Surrogate-model predictions (not calculations)

Si₀.₆₅Ti₀.₂₆Ta₀.₀₉O₂.₀₄ glass by ML-r2SCAN (remark: a learned potential made the glass) → estimated electronic band gap taking tail states into account 3.51 eV
Ge₀.₃₇Se₀.₃₇Te₀.₁₈Sb₀.₀₈ glass by ML-HSE06 (remark: a learned potential made the glass) → estimated electronic gap not counting tail states 1.60 eV
amorphous Sb67Al33 oxynitride with 33% N by ML-HSE06 (remark: a learned potential made the glass) → estimated electronic band gap taking tail states into account 2.77 eV
tantalum silicon oxynitride glass (Ta₀.₅₈Si₀.₄₂O₁.₈₁₁N₀.₃₂) by ML-r2SCAN (remark: a learned potential made the glass) → estimated electronic band gap taking tail states into account 2.87 eV
silicon aluminum lanthanum oxynitride glass (Si₀.₅Al₀.₄₂La₀.₀₈O₁.₄₅₃N₀.₁₉₈) by ML-r2SCAN (remark: a learned potential made the glass) → estimated electronic band gap taking tail states into account 3.59 eV
amorphous As16S72Te12 by ML-r2SCAN+D3 (remark: a learned potential made the glass) → estimated electronic gap not counting tail states 1.69 eV
Te₀.₄₄As₀.₃₂Se₀.₁₄Si₀.₁ glass by ML-r2SCAN+D3 (remark: a learned potential made the glass) → estimated electronic gap not counting tail states 1.23 eV
Mg₀.₄₂Ge₀.₃₈Sc₀.₂O₁.₄₈ glass by ML-HSE06 (remark: a learned potential made the glass) → estimated electronic band gap taking tail states into account 4.79 eV
lanthanum silicon aluminum oxynitride glass (La₀.₇Si₀.₂₆Al₀.₀₄O₁.₃₁N₀.₂₁₃) by ML-HSE06 (remark: a learned potential made the glass) → estimated electronic band gap taking tail states into account 4.26 eV
silicon lanthanum tantalum oxynitride glass (Si₀.₄₂La₀.₄₁Ta₀.₁₇O₀.₉₆N₀.₆₁₄) by ML-r2SCAN (remark: a learned potential made the glass) → estimated electronic band gap taking tail states into account 2.93 eV
Si₀.₈₇Ti₀.₁Ta₀.₀₃O₂.₀₂ glass by ML-HSE06 (remark: a learned potential made the glass) → estimated electronic band gap taking tail states into account 5.39 eV
Y₀.₄₄Si₀.₃₁Al₀.₂₅O₁.₆₆ glass by ML-HSE06 (remark: a learned potential made the glass) → estimated electronic band gap taking tail states into account 5.55 eV